Estimates for ideal, clean interfaces

With ML-r2SCAN+rVV10, we obtain for the orthorhombic Sr<sub>2</sub>In<sub>2</sub>O<sub>5</sub>(100)/orthorhombic Sr<sub>3</sub>Sn<sub>2</sub>O<sub>7</sub>(100) interface a work of separation of 1.2 J/m2.

With ML-r2SCAN+rVV10, we obtain for the cubic lead sulfide (100)/rock-salt lithium fluoride (100) interface a work of separation of 0.3 J/m2.

Calculations on the trigonal Li<sub>2</sub>CeP<sub>2</sub>(0001)/rhombohedral alumina(0001) interface with ML-r2SCAN+rVV10 yield a work of separation of 1.5 J/m2.

Calculations on the orthorhombic Sr<sub>3</sub>P<sub>4</sub>(110)/tetragonal cadmium tin phosphide (100) interface with ML-r2SCAN+rVV10 yield a work of separation of 1 J/m2.